Machine-learning estimates, not calculations

With surrogate r2SCAN+rVV10, we obtain for F-43m CdS(110) on I-42d ZnSnP2(110) a work of separation of 1.51 J/m².

With surrogate r2SCAN+rVV10, we obtain for Fd-3m TiW(110) [bcc (110)] on Fm-3m TiC(100) a work of separation of 4.34 J/m².

With surrogate r2SCAN+rVV10, we obtain for cubic GaN(111)A grown on trigonal CaMg2As2(0001) a work of separation of 1.89 J/m².

Calculations on cubic YIr2(110) grown on cubic Cu3VS4(110) with surrogate r2SCAN+rVV10 (remark: this method failed a lab check: work of separation) yield a work of separation of 2.57 J/m².

Calculations on cubic ZrRu(110) grown on antifluorite Ir2P(110) with surrogate r2SCAN+rVV10 yield a work of separation of 4.52 J/m².

Calculations on orthorhombic Fe3Al2Si4(001) grown on Heusler Co2FeSi(111) with surrogate r2SCAN+rVV10 yield a work of separation of 4.91 J/m².

Calculations on orthorhombic NbB(010) grown on hexagonal BaAg5(11-21) with surrogate r2SCAN+rVV10 yield a work of separation of 2.52 J/m².

With surrogate r2SCAN+rVV10, we obtain for cubic GaAs(100) grown on cubic AlP(100) a work of separation of 2.49 J/m².

With surrogate r2SCAN+rVV10, we obtain for α-Mg3Sb2(10-11) grown on orthorhombic Rh2S3(100) a work of separation of 1.15 J/m².

With surrogate r2SCAN+rVV10, we obtain for cubic HfN(100) grown on orthorhombic Nb2B3(010) a work of separation of 5.28 J/m².

Calculations on monoclinic Pt5Se4(001) grown on fcc Ni(111) with surrogate r2SCAN+rVV10 yield a work of separation of 2.39 J/m².

Calculations on Chevrel-phase Mo3Te4(01-12) grown on cubic ZrO2(110) with surrogate r2SCAN+rVV10 (remark: this method failed a lab check: work of separation) yield a work of separation of 0.64 J/m².

Calculations on Al3Sc(111) on Ta3N5(110) with surrogate r2SCAN+rVV10 (remark: this method failed its lab check) yield a work of separation of 1.74 J/m².

With surrogate r2SCAN+rVV10, we obtain for hexagonal Mo2GaC(0001) grown on cubic NbO(110) a work of separation of 2.63 J/m².

Calculations on AlB2-type YSi2(10-11) grown on orthorhombic LaRh(010) with surrogate r2SCAN+rVV10 yield a work of separation of 1.67 J/m².

Calculations on fcc Ag(111) grown on tetragonal Ta2Se(001) with surrogate r2SCAN+rVV10 yield a work of separation of 0.81 J/m².